Crystal, Theory, Valence band offset E_v(InGaSb2) − E_v(KAuO2) [eV]
P-4m2 InGaSb2(001) [zincblende (100)] on Pmmm KAuO2(011), ML-r²SCAN+rVV10 with HSE06 band edges, 2.48